Learned estimates of DFT results for possibly hypothetical materials (not simulated directly).

ML-r2SCAN run on amorphous SiO2/HfO2 interface modified by an oxide layer of 75 at.% Pb and 25 at.% Ga on a cation basis (remark: a learned potential made the glass; this method failed a lab check; the HfO2 is largely crystalline) finished: threshold shift = -0.769 V
ML-r2SCAN run on amorphous SiO2/HfO2 with an oxide layer of Ge (remark: a learned potential made the glass; this method failed a lab check; the HfO2 is largely crystalline) finished: threshold shift = -0.060 V
ML-r2SCAN run on Ca1 Mg2 O2 Sr1 Te2 [C2/c] finished: shear modulus = 25.3 GPa
ML-r2SCAN run on Nb2 Os2 Pd1 V1 Zr9 [C2/m] finished: shear modulus = 44.4 GPa
ML-r²SCAN+rVV10 run on amorphous Al68Si32 oxynitride with 43% N (remark: a learned potential made the glass) finished: density = 3.03 g/cm³
ML-r2SCAN run on Be1 Ge1 Li2 Se4 [I-4], (110) facet finished: surface energy = 0.51 J/m²
ML-r2SCAN run on Ca2 F1 Mg1 O5 Ta1 [P-1], (010) facet finished: ionization potential = 6.16 eV
ML-HSE06 run on CuSb5H32C30N4 [P21] finished: estimated band gap = 2.52 eV
ML-r2SCAN run on H6 I3 Mg1 N1 P1 [P2] finished: mean electron effective mass = 0.44 electron masses
ML-r²SCAN+rVV10 with HSE06 band edges run on single-layer PdS2 in contact with Mg(0001) (remark: this method failed a lab check) finished: electron barrier = 0.75 eV
ML-r2SCAN run on Hg2 Li3 Na1 O4 [C222] finished: shear modulus = 18.8 GPa
ML-r²SCAN+rVV10 run on rhombohedral RbTbS2(10-14) on an orthorhombic SrCaGe(001) substrate (remark: this method failed a lab check) finished: work of separation = 0.73 J/m²
ML-r2SCAN run on Ga1 Ge3 Mn4 [Cm], (100) facet finished: surface energy = 1.03 J/m²
ML-HSE06 run on amorphous Ga40Si6Ge26S28 (remark: a learned potential made the glass) finished: estimated gap without tail states = 2.00 eV
ML-r²SCAN+U run on Ba3 Ga1 O12 Ti3 Yb1 [R3m] finished: bulk modulus = 156 GPa
an ML model of the study of a defect (r²SCAN, against HSE06's band edges) run on La1 Nb1 O4 [P21/c], interstitial N (remark: further charges may be stable) finished: defect's formation energy in mid-gap, under the growth that favours it = 4.24 eV